Estimates for ideal, clean interfaces

Compound  Theory  Remark  Result
TiB (101) on top of Nb$_3$Ge (111)  ML-estimated r2SCAN+rVV10  -  interface separation energy 4.85 J/m²
Al (111)/orthorhombic perovskite-type SrHfO$_3$ (001) interface  ML-estimated r2SCAN+rVV10  this method failed a lab check: a work of adhesion's change between two substrates  work of interfacial separation per unit area 1.2 J/m²